Estimates, from a fitted model

For each compound: ML-estimated Debye temperature [K]; ML-estimated bulk modulus K [gigapascals]; ML-estimated atomic volume [Å³ per atom]; ML-estimated melting temperature T_m [K]
LaAuGe<sub>2</sub> 250 90 22 1383
InCu<sub>3</sub>TiS<sub>4</sub> 290 64 19.5 1259
LuAl<sub>2</sub>O 410 110 15.7 1693
HoN<sub>2</sub> 420 170 11.7 1984
I<sub>7</sub>Au<sub>3</sub> 100 14 36 542
BaNa<sub>2</sub>SnO<sub>2</sub>Se<sub>2</sub> 240 38 23 1212
C<sub>5</sub>Ti 880 200 8.7 2131
Mg<sub>4</sub>TiN<sub>4</sub> [P-1] 680 130 12.0 1825
GdNi4P2 [P42/mnm] 400 160 13.2 1644
Ga2Ni 340 120 14.8 1051
ZrAu<sub>2</sub> 220 160 18.3 1910
Al<sub>0.66</sub>V<sub>0.34</sub> 600 120 14.7 1702
Fe0.8Co0.2 450 160 11.8 1668
Al<sub>3</sub>Si 430 79 16.9 848
Ta5CuB2 390 250 13.9 2499
LuGa<sub>13</sub> 270 68 18.4 623
LiNi<sub>2</sub>Lu 270 90 14.9 1177
Ga4DyC2 390 110 14.9 1330
LaCu<sub>0.376</sub>Ag<sub>0.024</sub>Te<sub>2</sub> 210 53 30 1519
Sb<sub>2</sub>S 210 39 27 832
Zn<sub>0.12</sub>Pb<sub>0.951</sub>Au<sub>1.88</sub> 140 90 21 818
KSn<sub>6</sub>Ir<sub>4</sub> 230 110 21 1536
Yb<sub>2</sub>Cu<sub>8</sub>SnS<sub>9</sub> 270 72 18.1 1305
Ho<sub>0.48</sub>Nd<sub>0.52</sub>Os<sub>2</sub>Si<sub>2</sub> 320 170 16.8 2456
YSnPt 260 120 21 1971
MgZr2Ga2 370 100 19.5 1665
Ho<sub>4</sub>P<sub>3</sub> 290 90 23 2311
DySbS 260 76 24 1781
BaLa<sub>7</sub>Zn<sub>5</sub>Nb<sub>3</sub>O<sub>24</sub> 400 130 13.4 1828
Mn<sub>6</sub>CoPb<sub>6</sub> 200 54 20 981
Ta<sub>0.99</sub>Y<sub>0.01</sub>Fe<sub>1.23</sub>Te<sub>3</sub> 180 36 24 1291
Cr<sub>4</sub>Sb<sub>3</sub> 300 72 18.4 1313